Estimates for ideal, clean interfaces

Q: What does estimated r2SCAN+rVV10 give for Pa-3 PdAs2(100) on Pnma MoO3(100) (remark: this method failed a lab check: work of separation)?
A: The interface separation energy is 0.5 J m⁻².

Q: What does estimated r2SCAN+rVV10 give for a film of RuAl(110) on rutile-type GeO2(100) (remark: this method failed a lab check: a work of adhesion's change between two substrates)?
A: The work of interfacial separation per unit area is 1.9 J m⁻².